triclinic C11H8BrNO3 (001) (space group P-1, No. 2), from the bulk band edges
functional: ML-r2SCAN meta-GGA
ionization potential: 5.69 eV

rhombohedral MoMn3O6 (31-42) (space group R-3, No. 148), from the bulk band edges
functional: ML-HSE06 hybrid DFT
ionization potential: 5.41 eV

triclinic W7HfCa23PoO48 (001) (space group P-1, No. 2), from the bulk band edges
functional: ML-HSE06 hybrid DFT
ionization potential: 4.37 eV

La3CuO2Te3 (space group Pnma), (101) surface, from the bulk band edges
functional: ML-HSE06 hybrid DFT
ionization potential: 4.48 eV

orthorhombic ordered In0.5Al0.5N (100) (space group Pna2_1, No. 33), from the bulk band edges
functional: ML-r2SCAN meta-GGA
ionization potential: 5.83 eV

scheelite-type ThGeO4 (001), from the bulk band edges
functional: ML-r2SCAN meta-GGA
ionization potential: 7.38 eV

trigonal AlGeSiTe (01-12) (space group P-3m1, No. 164), from the bulk band edges
functional: ML-HSE06 hybrid DFT
ionization potential: 4.91 eV

trigonal V2Cd3SiBiS6O5 (10-11) (space group P-31m, No. 162), from the bulk band edges
functional: ML-HSE06 hybrid DFT
ionization potential: 6.20 eV

monoclinic W3Yb2O12 (010) (space group C2/c, No. 15), from the bulk band edges
functional: ML-r2SCAN meta-GGA
ionization potential: 7.98 eV

B1 NaH (110), from the bulk band edges
functional: ML-r2SCAN+rVV10
ionization potential: 4.83 eV

monoclinic Sc2Zn2O5 (111) (space group P2_1/c, No. 14), from the bulk band edges
functional: ML-HSE06 hybrid DFT
ionization potential: 6.65 eV

tetragonal BeCaO2 (116) (space group I-42d, No. 122), from the bulk band edges
functional: ML-HSE06 hybrid DFT
ionization potential: 5.93 eV

cubic CdY2Se4 (110) (space group Fd-3m, No. 227), from the bulk band edges
functional: ML-r2SCAN+rVV10
ionization potential: 5.86 eV

triclinic C5H10N2O7P2 (101) (space group P-1, No. 2), from the bulk band edges
functional: ML-r2SCAN meta-GGA
ionization potential: 7.01 eV

monoclinic V2BaO6 (100) (space group C2/c, No. 15), from the bulk band edges
functional: ML-HSE06 hybrid DFT
ionization potential: 8.87 eV

rhombohedral LaOF (10-11) (space group R-3m, No. 166), from the bulk band edges
functional: ML-r2SCAN meta-GGA
ionization potential: 6.28 eV

Pb4S7 (space group C2), (110) surface, from the bulk band edges
functional: ML-HSE06 hybrid DFT
ionization potential: 5.34 eV

triclinic Bi2CoTe2O4F12 (001) (space group P-1, No. 2), from the bulk band edges
functional: ML-HSE06 hybrid DFT
ionization potential: 8.45 eV

Ba3Lu4O9 (space group R32), (0001) surface, from the bulk band edges
functional: ML-r2SCAN meta-GGA
ionization potential: 2.05 eV

monoclinic NbBaFrS4 (10-1) (space group P2_1/m, No. 11), from the bulk band edges
functional: ML-r2SCAN+rVV10
ionization potential: 5.09 eV

monoclinic Al2Sr4Si2O11 (100) (space group C2, No. 5), from the bulk band edges
functional: ML-HSE06 hybrid DFT
ionization potential: 7.06 eV

Ca3Fe2TiO8 (space group Pca21), (010) surface, from the bulk band edges
functional: ML-HSE06 hybrid DFT
ionization potential: 6.71 eV

hexagonal ScHI2 (10-12) (space group P6_3/mmc, No. 194), from the bulk band edges
functional: ML-HSE06 hybrid DFT
ionization potential: 6.10 eV

orthorhombic SnMnCs2Te4 (001) (space group Fddd, No. 70), from the bulk band edges
functional: ML-r2SCAN+rVV10
ionization potential: 4.63 eV